Machine-learning estimates for materials that may not exist (not first-principles results)

BeNiGe2O6 (C2/c) was studied in ML-r2SCAN+U and HSE06, where its high-frequency dielectric constant equals 3.41.